Estimates, from a fitted model

For each compound: ML-estimated highest optical phonon frequency [meV]; ML-estimated Debye temperature [K]
Ca0.95Fe0.05MoI4: 31.2 123
rubidium iridium bromide (Rb2IrBr6): 28.3 115
potassium lutetium titanium sulfide (K2Lu2Ti3S10): 51.1 243
copper chromium sulfide (Cu3CrS8): 61.3 321
B3H10C12O6: 439 322
Y4O: 38.2 313
intermetallic CaV2Pb2: 31.8 218
ytterbium lanthanum fluoride (Yb0.2La0.8F3): 64.2 342
chromium holmium oxide (Cr1.4Ho0.6O3): 90.0 563
CrNbSe4S (P21/m, monoclinic): 47.4 232
Ti0.94Hf0.06C0.95: 78.8 869
dysprosium manganese sulfide (DyMnS3): 43.5 309
TeSnO4: 99.5 281
Cs2MnBr6: 29.6 116
lithium zinc oxide (Li2ZnO2): 78.6 585
Nd0.25Gd0.75FeAsO: 61.4 308
manganese vanadium tungsten oxide (MnV4WO14): 126 389
Na2OMn(CAs)6: 188 190
AsGdIn6O13: 97.8 397
MgPtTeO6: 88.5 452
BaPOs: 51.3 221
nickel tungsten sulfide (NiWS4) (P2/c, monoclinic): 56.9 279
Tb3Mo(ClO2)3 (P63/m): 98.6 341
P2AsCuAg6: 38.5 204
TbC2Si2: 109 547
Sr0.8H12Pb0.2Cl2O6: 405 302
CsCo2H3S2O8: 283 311
niobium tantalum selenide (Nb0.57Ta0.43Se2): 36.4 213
tantalum nickel oxide (Ta2Ni4O9) (P-3c1, trigonal): 99.9 487
Cl3Tl: 40.9 123
thallium silver fluoride (TlAgF3): 48.7 155
CoSbSe3 (C2/m, monoclinic): 34.1 203